Estimates for ideal, clean interfaces

Within ML-predicted r²SCAN+rVV10, a lithium telluride (111)/ceria(111) stack is found to have a work of separation of 0.68 J/m².

Within ML-predicted r²SCAN+rVV10, a dinickel silicide (001)/Ca4Bi2O(001) stack (remark: this method failed a lab check: work of separation) is found to have a work of separation of 1.72 J/m².